Predictions of a model fitted to DFT for known or invented materials

Task: estimate the ML-DFT (r2SCAN) result for TlSb2O6 [No. 162].
Answer: plasma frequency 2.51 eV

Q: What does ML-DFT (r2SCAN) give for Ti4InZn3 [No. 123]?
A: The plasma frequency is 3.56 eV.

Task: estimate the ML-DFT (r2SCAN) result for Y40Cr2Fe2Co18As3 [Im-3].
Answer: plasma frequency 1.29 eV

Q: What does ML-DFT (r2SCAN) give for BaCu2Si8Ni3Rh8 [No. 216]?
A: The plasma frequency is 3.28 eV.

Q: What does ML-DFT (r2SCAN) give for LaYMn3FeP4 [No. 47]?
A: The plasma frequency is 1.79 eV.

Task: estimate the ML-r²SCAN, from the Fermi surface result for Ca3La3Sn2Ge2O2 [Cmce].
Answer: mean plasma frequency 1.94 eV

Q: What does ML-DFT (r2SCAN) give for Ca2IrAl [No. 123]?
A: The plasma frequency is 4.85 eV.

Q: What does ML-DFT (r2SCAN) give for MgPt6Ga5 [No. 12]?
A: The plasma frequency is 6.06 eV.

Task: estimate the ML-DFT (r2SCAN) result for Sc4Ti3Cu [No. 6].
Answer: plasma frequency 1.50 eV

Task: estimate the ML-DFT (r2SCAN) result for IrCr3B4 [Imm2].
Answer: plasma frequency 1.90 eV

Q: What does ML-DFT (r2SCAN) give for Ca15LaCu3 [C2/m]?
A: The plasma frequency is 1.95 eV.

Task: estimate the ML-DFT (r2SCAN) result for BaCaAg10 [No. 47].
Answer: plasma frequency 5.32 eV